Surrogate-model predictions

Within estimated r2SCAN+rVV10, P63/mmc V2GaC(0001) on P6222 TaGe2(0001) is found to have an ideal work of separation of 5.41 J m⁻².
Pm-3n Nb3Te(110) on P63/mmc K3Bi(0001) was studied in estimated r2SCAN+rVV10 (remark: this method failed a lab check: work of separation), where its ideal work of separation equals 0.94 J m⁻².